Machine-learning estimates for possibly hypothetical materials (not first-principles results).

When YO(NO3) (Pmn21) is calculated with ML-r2SCAN and r2SCAN+rVV10, the static dielectric constant is 8.5. We ran an ML model of the study of adsorption in HSE06 (starting from r2SCAN's structures) on Co4KSi8 (10-11) (P-3m1, No. 164) and found that its adsorption energy of CO by HSE06 is -1.74 eV. We ran ML-r2SCAN+rVV10 on a tetragonal InGaAs2 (100) [zincblende (110)]/tetragonal ZrH2 (101) stack (remark: this method failed a lab check) and found that its work of separation is 1.33 J/m². We ran ML-DFT (r2SCAN) on the amorphous Al2O3–BeSi interface (remark: a learned potential made the glass; this method failed a lab check) and found that its effective work function is 3.76 eV.